Properties predicted by machine learning for real and hypothetical materials (not calculations):

crystal  space group  method  Debye temperature [K]
C12H19NO7  P2_1, no. 4  ML-r2SCAN+rVV10  366
Be2CaN2  I4/mcm, no. 140  ML-r2SCAN  780
WAlO2Cl4  C2/m, no. 12  ML-r2SCAN+U  294
VCs2O2F3  Pnma, no. 62  ML-r2SCAN  215
ReMo5AsTe7  R-3m, no. 166  ML-r2SCAN  206
GaNiTiMg  F-43m, no. 216  ML-r2SCAN  423
Sc4Zn3In  R-3m  ML-r2SCAN  362
Au4CrTa  P4/mmm, no. 123  ML-r2SCAN  206